Pt₉Zn₂Zr (P4/mmm, no. 123) by ML-DFT-r2SCAN → E_f -0.6 eV/atom
AlAsS4 (I-4) by ML-r²SCAN+rVV10 (remark: without LO-TO splitting) → highest phonon wavenumber at q = 0 (without LO–TO splitting) 471 1/cm
CHfO₄ (I4₁/a, no. 88), C–Hf antisite pair, charge: 0 by ML-DFT-r2SCAN → antisite pair formation energy (nearby sites) 7.9 eV
a-ZrO₂ covered by crystalline ReSc, with 2 interfacial O atoms per nm² by ML-DFT-r2SCAN (remark: a learned potential made the glass) → unrelaxed work of separation 4.9 J/m2
GaNbO₆W (Cc, no. 9), Wᵢ migration, ion charge: 2, path: the easiest by ML-r²SCAN+U on a learned potential's paths → diffusion barrier 1.5 eV
MnAu5Al (P-42m) by ML-DFT-r2SCAN → E_f -0.2 eV/atom
Ti3AuN (Pm-3m) by ML-DFT-r2SCAN → rigidity modulus 109 GPa
In₂Li₂NiPdTi₂ (P4̄m2, no. 115) by ML-DFT-r2SCAN → hole effective mass mh* 1.2 m_e
ordered Ta₀.₅Nb₀.₅AlO₄ (P4̄2m, no. 111) by ML-DFT-r2SCAN → E_f -3.1 eV/atom
interface of PbHfO₃ with BiY₀.₅In₀.₅O₃ (substrate: Sr₀.₅Ca₀.₅Hf₀.₂₅Sn₀.₇₅O₃(001)) by an ML model of a dielectric-dependent hybrid + SOC (remark: this method failed a lab check) → barrier height for holes going from PbHfO₃ to BiIn₀.₅Y₀.₅O₃ -0.1 eV
In₁₅Mn₂Y₂(011̄2) slab (R3̄m, no. 166) by ML-DFT-r2SCAN → work function φ 4.1 eV
Ba2Zn4NiGa3 (P-4m2) by ML-DFT-r2SCAN → B0 54 GPa